1. Y2W3O12 (P213), interstitial Zr: ML-r2SCAN, against HSE06's band edges deepest defect transition level, from the nearer of the VBM and CBM 1.98 eV